# Estimates from a network trained on simulations (not calculations)

ML-r2SCAN meta-GGA run on RhPdGe [P63/mmc] finished: ε2 at 0.5 eV excluding the intraband (Drude) term = 38.5
ML-r2SCAN meta-GGA run on Sc11Co11Si6Ge [C2/m] finished: ε2 at 0.5 eV excluding the intraband (Drude) term = 45.5
ML-r2SCAN+rVV10 run on Ba2ZnSb [Amm2] finished: ε2 at 0.5 eV excluding the intraband (Drude) term = 6.6
ML-r2SCAN meta-GGA run on Sc2PtZrN [P4/mmm] finished: ε2 at 0.5 eV excluding the intraband (Drude) term = 31.5
ML-r2SCAN meta-GGA run on YNiSn2 [Pnma] finished: ε2 at 0.5 eV excluding the intraband (Drude) term = 45.4
ML-r2SCAN meta-GGA run on Mn5Zn3Ga20Po4 [Amm2] finished: ε2 at 0.5 eV excluding the intraband (Drude) term = 57
ML-r2SCAN meta-GGA run on Hf3Ni2Ru [P4/mmm] finished: ε2 at 0.5 eV excluding the intraband (Drude) term = 68
ML-r2SCAN meta-GGA run on Zr3InBa [C2/m] finished: ε2 at 0.5 eV excluding the intraband (Drude) term = 51